Estimated by a model fitted to DFT

## P-6m2 WC(11-20) on Pm-3m TmAu(111)
estimated r2SCAN+rVV10 results
work of interfacial separation: 3.41 J/m²

## RuAl (110) (Pm-3m)/YPt3 (111) (Pm-3m) junction
estimated r2SCAN+rVV10 results
work of interfacial separation: 3.64 J/m²

## Sc5Ge3 (10-10) (P63/mcm)/Bi2O2Te (103) (I4/mmm) junction
estimated r2SCAN+rVV10 results
remark: this method failed a lab check: work of separation
work of interfacial separation: 2.97 J/m²

## Fm-3m ZrN(100) on P42/mnm SnO2(100)
estimated r2SCAN+rVV10 results
remark: this method failed a lab check: work of separation
work of interfacial separation: 2.54 J/m²

## BaPd (010) (Cmcm)/ErAuSn (110) (F-43m) junction
estimated r2SCAN+rVV10 results
remark: this method failed a lab check: work of separation
work of interfacial separation: 1.51 J/m²

## GaN (10-10) (P63mc)/LaCuOSe (101) (P4/nmm) junction
estimated r2SCAN+rVV10 results
work of interfacial separation: 1.09 J/m²

## Sr (0001) (P63/mmc)/LaSeF (0001) (P63/mmc) junction
estimated r2SCAN+rVV10 results
remark: this method failed a lab check: work of separation
work of interfacial separation: 1.18 J/m²

## V2AlC (0001) (P63/mmc)/LaPb3 (110) (Pm-3m) junction
estimated r2SCAN+rVV10 results
work of interfacial separation: 2.75 J/m²

## CrB (021) (Cmcm)/Ta2Ni (110) (I4/mcm) junction
estimated r2SCAN+rVV10 results
work of interfacial separation: 7.14 J/m²

## TiTc (111) (Pm-3m)/AlTi4N3 (0001) (P63/mmc) junction
estimated r2SCAN+rVV10 results
work of interfacial separation: 4.66 J/m²

## LaCu2 (10-10) (P6/mmm)/TiH2 (101) (I4/mmm) junction
estimated r2SCAN+rVV10 results
work of interfacial separation: 1.82 J/m²

## P-6m2 MoC(10-11) on Pm-3m NdCd(100)
estimated r2SCAN+rVV10 results
work of interfacial separation: 3.38 J/m²

## Fd-3m HfW2(111) on P63/mmc Ti(0001)
estimated r2SCAN+rVV10 results
work of interfacial separation: 5.77 J/m²

## Pm-3m BaMoO3(111) on R-3m Bi4Se3(0001)
estimated r2SCAN+rVV10 results
work of interfacial separation: 1.87 J/m²

## SrSn2As2 (0001) (R-3m)/V3Si (110) (Pm-3n) junction
estimated r2SCAN+rVV10 results
work of interfacial separation: 2.6 J/m²

## GaAs (110) (F-43m)/CsS (011) (Immm) junction
estimated r2SCAN+rVV10 results
work of interfacial separation: 0.35 J/m²

## NbP (101) (I41md)/Al4C3 (0001) (R-3m) junction
estimated r2SCAN+rVV10 results
remark: this method failed a lab check: work of separation
work of interfacial separation: 1.32 J/m²

## TmIn3 (111) (Pm-3m)/NiTe2 (0001) (P-3m1) junction
estimated r2SCAN+rVV10 results
work of interfacial separation: 1.22 J/m²

## WC (10-11) (P-6m2)/CdAs2 (110) (I4122) junction
estimated r2SCAN+rVV10 results
remark: this method failed a lab check: work of separation
work of interfacial separation: 2.2 J/m²

## Cmce Ga(111) on Pm-3n Mo3Si(110)
estimated r2SCAN+rVV10 results
work of interfacial separation: 4.41 J/m²

## Rh (100) (Fm-3m)/NaCl (110) (Fm-3m) junction
estimated r2SCAN+rVV10 results
remark: this method failed a lab check: work of separation
work of interfacial separation: 0.76 J/m²

## TiSe (10-10) (P63/mmc)/HfRu (100) (Pm-3m) junction
estimated r2SCAN+rVV10 results
work of interfacial separation: 2.78 J/m²

## V3B4 (001) (Immm)/YIr2 (110) (Fd-3m) junction
estimated r2SCAN+rVV10 results
work of interfacial separation: 4.84 J/m²

## YIr2 (100) (Fd-3m)/Nb2AlC (0001) (P63/mmc) junction
estimated r2SCAN+rVV10 results
work of interfacial separation: 4.84 J/m²